| formula | symmetry | theory | spin polarization at the Fermi level [%] |
|---|---|---|---|
| Eu5Ti2Sb6 | I-43m | ML-r2SCAN+rVV10 | 98 |
| Pt2NiIn | P4/mmm | ML-r²SCAN | -54 |
| Fe3Zn4Au2 | Pmm2 | ML-r²SCAN | -24 |
| Ce3Al2TcCl | C2/m | ML-r2SCAN+rVV10 | 33 |